* SbSe9Te15Zn21 in C2/c, no. 15, Te vacancy defect: ML-HSE06 hybrid DFT (remark: further charges may be stable) trap level Et − Ev (-/0) 0.9 eV
* lithium tantalum ruthenium oxide Li4Ta5Ru6O24 in R3m, no. 160: ML-r2SCAN meta-GGA E_f -2.1 eV per atom
* zincblende aluminium nitride, N vacancy migration, ion charge: -3, path: the easiest: ML-r2SCAN on a learned potential's paths activation energy for migration 3.2 eV
* Br2CLa2 in R-3m, no. 166: ML-r2SCAN+rVV10 shear modulus G 17 GPa
* palladium telluride Pd3Te2 in P2_1/m, no. 11: ML-r2SCAN meta-GGA (remark: without LO-TO splitting) highest optical phonon frequency at Γ 181 cm⁻¹
* rubidium cadmium indium chloride Rb3Cd3In2Cl15 in C2/m, no. 12, calculated at 300 K: ML-r2SCAN+rVV10 κL (isotopically pure) 0.5 W/(m K)
* RuPS in P21/c, (100) surface: ML-r2SCAN meta-GGA ionization energy 5.4 eV
* LaGeSe glass (atomic ratio La:Ge:Se = 56:10:34): ML-r2SCAN+rVV10 (remark: a learned potential made the glass) material density 6.1 g/cm^3
* Cr3Ga/SiGe(001) Schottky junction: ML-r2SCAN meta-GGA interface energy E_int 1.4 J/m2
* amorphous Al1O0.33N0.78 on monolayer WSe2: ML-r2SCAN with hybrid band edges (remark: a learned potential made the glass; this method failed a lab check) ΔEc (Al1O0.33N0.78 minus WSe2) 0.9 eV
* manganese tantalum sulfide Mn2TaS5 in Cmcm, no. 63: ML-r2SCAN+U predicted band-gap energy 0.0 eV
* Er-Pd-Al compound Er3Pd4Al4 in Immm, no. 71: ML-r2SCAN meta-GGA E_f -0.9 eV per atom
* Hf (hafnium metal) in Fd-3m, no. 227, dilute limit of Sn doping: ML-r2SCAN meta-GGA ΔH_sol (elemental solute reference) -0.9 eV
* FeSiB glass (atomic ratio Fe:Si:B = 57:23:20): ML-r2SCAN meta-GGA (remark: a learned potential made the glass) formation energy relative to the pure elements -0.1 eV per atom
* double-layer Nb2CSe2: ML-r2SCAN+rVV10 (remark: this method failed a lab check) energy per unit area required to separate the layers 0.39 J/m2
* La3YCS7 in P63: ML-rev-vdW-DF2 predicted band-gap energy 1.5 eV
* As2Mo3Rh30Y25 in Immm, no. 71: ML-r2SCAN meta-GGA plasma frequency 2.5 eV
* amorphous Si78Al22 oxynitride with 5% N: an ML model of a learned potential mass density ρm 2.3 g/cm^3
* I4/mcm Hf2Si(001) on I41md TaAs(001): ML-r2SCAN+rVV10 (remark: this method failed a lab check) work per unit area to separate the interface into two free surfaces 5.1 J/m2
* double-layer SrHI: ML-r2SCAN+rVV10 (remark: this method failed a lab check) energy per unit area required to separate the layers 0.25 J/m2
* lithium ruthenium niobium oxide Li2RuNbO6 in P2/c, no. 13: ML-r2SCAN and HSE06 static dielectric constant κ 36
* Pd-doped Rh at 550 K: ML-r2SCAN meta-GGA free energy of grain boundary segregation -0.2 eV
* F2Ga3LiO8Si2 in C2/c, no. 15: ML-r2SCAN meta-GGA optical permittivity ε_opt 2.9
* titanium niobium gallium germanide Ti6Nb2Ga2Ge3 in Fdd2, no. 43: ML-r2SCAN meta-GGA compression modulus 148 GPa